# Values estimated by a neural network for real and hypothetical materials

Compound	Symmetry	Case	Functional	Remark	Result
CrAlLa3S7	P63, hexagonal	-	ML-r²SCAN	-	effective mass of holes 5.7 m_e
ScGeSbO6	P-31c	-	ML-r²SCAN	-	formation enthalpy -2.29 eV per atom
Pd(111)/V2O5(001) interface	-	-	ML-r²SCAN+rVV10 with HSE06 band edges	-	Φ_Bn 0.54 eV
Rb2SrF4	Pbam	(111) surface	ML-r²SCAN+rVV10	-	surface energy 0.43 J/m²
Sn3IrRh2Sc3	P-62m, hexagonal	-	ML-r²SCAN	-	plasma frequency 3.36 eV
Ta3CoHf4O12	R3, rhombohedral	-	ML-r²SCAN+U	-	B_0 196 GPa
Nb2Ti3Cr3O16	P1, triclinic	-	ML-r²SCAN+U	-	effective mass of holes 7.0 m_e
a-ZrO2–BeTi interface	-	-	ML-r²SCAN	a learned potential made the glass; this method failed a lab check	gate electrode EWF 3.78 eV
crystalline Ta3Zn on amorphous HfO2	-	-	ML-r²SCAN	a learned potential made the glass	unrelaxed work of adhesion 3.26 J/m²
TiScMnO5	P4mm, tetragonal	-	ML-r²SCAN+U	-	predicted electronic band gap 0.89 eV
RuNiCr2	I4/mmm, tetragonal	-	ML-r²SCAN	-	plasma frequency 4.44 eV
interface between a-Y2O3 and 1L-MoSe2	-	-	ML-r²SCAN with hybrid band edges	a learned potential made the glass; this method failed a lab check	conduction-band offset ΔE_c (barrier for electrons) 2.95 eV
CrGaS3	Pnma, orthorhombic	hydrogen interstitial (H_i), in the growth that favours it most	ML-r²SCAN with HSE06 band edges	further charges may be stable	energy of defect formation with the Fermi level at the gap centre 1.48 eV
amorphous Si54Ca20La16Al10 oxynitride with 81% N	-	-	ML-r²SCAN with HSE06's shift	a learned potential made the glass; this method failed a lab check	predicted Tauc-plot optical bandgap 3.96 eV
Cs6GaSbO6	I-43m	interstitial H	ML-HSE06	further charges may be stable	(0/+) CTL above the VBM 2.33 eV
Sb-doped Ti at 550 K	-	-	ML-r²SCAN	-	ΔG_seg at grain boundaries -0.31 eV